Estimated by a model fitted to DFT

* Pmmn Cu3Sn(001) on Im-3m W(100): ML-predicted r2SCAN+rVV10 work of separation W_sep 3.74 J/m2
* 4H silicon carbide (11-20) covered by zinc hexafluorostannate (01-12): ML-predicted r2SCAN+rVV10 work of separation W_sep 2.77 J/m2
* Pm-3m TmIn3(100) on Fm-3m Ag(111): ML-predicted r2SCAN+rVV10 work of separation W_sep 1.89 J/m2
* sodium (110) on yttrium orthoaluminate (100): ML-predicted r2SCAN+rVV10 (remark: this method failed a lab check: a work of adhesion's change between two substrates) work of separation W_sep 0.71 J/m2
* lithium niobate (11-20) covered by nickel disilicide (110): ML-predicted r2SCAN+rVV10 (remark: this method failed a lab check: work of separation) work of separation W_sep 1.18 J/m2
* barium (110) on scandium nitride (001): ML-predicted r2SCAN+rVV10 (remark: this method failed its lab check) work of separation W_sep 0.66 J/m2
* strontium zinc oxide (001) covered by HfIr3 (111): ML-predicted r2SCAN+rVV10 (remark: this method failed a lab check: work of separation) work of separation W_sep 2.21 J/m2
* dicalcium aluminate (010) covered by zirconium trisulfide (001): ML-predicted r2SCAN+rVV10 work of separation W_sep 0.38 J/m2
* Sc3InN (110) covered by ruthenium (0001): ML-predicted r2SCAN+rVV10 work of separation W_sep 2.94 J/m2
* lanthanum nitride (100) covered by lithium chloride (100): ML-predicted r2SCAN+rVV10 work of separation W_sep 0.79 J/m2
* tungsten disilicide (101) covered by ditantalum nitride (11-2-1): ML-predicted r2SCAN+rVV10 work of separation W_sep 3.56 J/m2
* calcium hydride chloride (001) covered by potassium uranate (001): ML-predicted r2SCAN+rVV10 work of separation W_sep 0.17 J/m2
* HgCdTe2 (112) [zincblende (110)] covered by LaRu2 (110): ML-predicted r2SCAN+rVV10 (remark: this method failed a lab check: work of separation) work of separation W_sep 1.97 J/m2
* tetragonal barium titanate (100) covered by TiTc (100): ML-predicted r2SCAN+rVV10 (remark: this method failed a lab check: work of separation) work of separation W_sep 2.57 J/m2
* barium molybdate (001) covered by PdCu3 (100): ML-predicted r2SCAN+rVV10 (remark: this method failed a lab check: work of separation) work of separation W_sep 0.83 J/m2
* ZnO2H2 (001) covered by pentatungsten trisilicide (100): ML-predicted r2SCAN+rVV10 (remark: this method failed a lab check: work of separation) work of separation W_sep 1.51 J/m2
* R-3m HgIn(10-14) on P6/mmm YB2(10-11): ML-predicted r2SCAN+rVV10 work of separation W_sep 1.83 J/m2
* niobium phosphide (001) covered by hafnium dihydride (101): ML-predicted r2SCAN+rVV10 work of separation W_sep 3.15 J/m2
* orthorhombic barium titanate (100) covered by zinc gallate (100): ML-predicted r2SCAN+rVV10 work of separation W_sep 1.92 J/m2
* P63/mmc Re(10-11) on C2/m Ni3Sn4(001): ML-predicted r2SCAN+rVV10 work of separation W_sep 3.46 J/m2
* CuAu (110) covered by Ti2AlC (0001): ML-predicted r2SCAN+rVV10 work of separation W_sep 4.4 J/m2
* lanthanum stannate (100) covered by fcc cobalt (100): ML-predicted r2SCAN+rVV10 (remark: this method failed a lab check: work of separation) work of separation W_sep 1.46 J/m2
* C2/m Ni3Sn4(20-1) on R-3m Y2C(0001): ML-predicted r2SCAN+rVV10 work of separation W_sep 2.67 J/m2
* copper indium diselenide (110) covered by NiMnSb (110): ML-predicted r2SCAN+rVV10 (remark: this method failed a lab check: work of separation) work of separation W_sep 1.47 J/m2